triclinic Pa2MoTl3O9 (P-1)
functional: ML-r2SCAN
hole effective mass: 4 m₀

orthorhombic Be2MgSeO2 (Imm2)
functional: ML-HSE06 with spin-orbit coupling where it matters, averaged at 300 K, over all directions
HSE06 mean hole effective mass m_h*: 0.8 m₀

hexagonal PbAgY3Se7 (P63)
functional: ML-r2SCAN
hole effective mass: 0.9 m₀

tetragonal Mn4Sr2Fr3Cl15 (I-42m)
functional: ML-r2SCAN+U+rVV10
hole effective mass: 9 m₀